Properties predicted by machine learning for real and hypothetical materials

tetragonal HoSnO₄ (I4₁/a) by ML-r²SCAN+U → electron effective mass along the c axis 1.75 m₀
YLa2ZnGa2 (P-3m1) by ML-DFT (r2SCAN) → real permittivity ε′ at 633 nm 0.4